Estimated by a model fitted to DFT

{"formula": "ScGe₂ (010)/WN (101̄2) interface", "xc": "ML-estimated r²SCAN+rVV10", "work of separation per unit area [J m⁻²]": 3.83}
{"formula": "YSi (010)/trigonal SiO₂ (101̄0) interface", "xc": "ML-estimated r²SCAN+rVV10", "remark": "this method failed a lab check: work of separation", "work of separation per unit area [J m⁻²]": 2.76}
{"formula": "Pm-3m LaMg(110) on I4/mmm TiGa3(112)", "xc": "ML-estimated r²SCAN+rVV10", "work of separation per unit area [J m⁻²]": 2.21}
{"formula": "Cmcm BaPdS2(110) on Pnma BiCuS2(001)", "xc": "ML-estimated r²SCAN+rVV10", "work of separation per unit area [J m⁻²]": 0.54}
{"formula": "Co₂FeGa (111)/ThO₂ (111) interface", "xc": "ML-estimated r²SCAN+rVV10", "remark": "this method failed a lab check: work of separation", "work of separation per unit area [J m⁻²]": 2.06}
{"formula": "K (110)/Ta₂Si (101) (CuAl2 type) stack", "xc": "ML-estimated r²SCAN+rVV10", "remark": "this method has passed no lab check, and failed one on pairs that react", "interface separation energy [J m⁻²]": 0.96}
{"formula": "PdSi (111)/Dy (0001) interface", "xc": "ML-estimated r²SCAN+rVV10", "work of separation per unit area [J m⁻²]": 3.35}
{"formula": "Cr (110)/YB₂ (101̄1) (aluminium diboride type) stack", "xc": "ML-estimated r²SCAN+rVV10", "remark": "this method has passed no lab check, and failed one on pairs that react", "interface separation energy [J m⁻²]": 3.81}
{"formula": "Tm (0001)/SrSn (010) interface", "xc": "ML-estimated r²SCAN+rVV10", "work of separation per unit area [J m⁻²]": 1.3}
{"formula": "ScN (100)/Nd₂O₃ (0001) interface", "xc": "ML-estimated r²SCAN+rVV10", "work of separation per unit area [J m⁻²]": 1.33}
{"formula": "ZrIr₃ (100)/SrZnF₄ (001) interface", "xc": "ML-estimated r²SCAN+rVV10", "remark": "this method failed a lab check: work of separation", "work of separation per unit area [J m⁻²]": 1.84}
{"formula": "LiZnP (110)/AlInAs₂ (100) [zincblende (110)] interface", "xc": "ML-estimated r²SCAN+rVV10", "work of separation per unit area [J m⁻²]": 1.61}